Estimates, from a fitted model

# ML-estimated shear wave velocity [km s⁻¹]; ML-estimated Debye temperature [K]
Nb0.79Ti0.21FeAs: 3.3 413